junction between ZnSe and In₀.₃₇₅Ga₀.₆₂₅As₀.₀₆₂₅P₀.₉₃₇₅, (001) orientation, at the in-plane lattice constant of AlAs₀.₉₃₇₅Sb₀.₀₆₂₅
functional: ML-HSE06 + SOC
remark: this method failed a lab check
electron barrier from the first layer into the second: 0.03 eV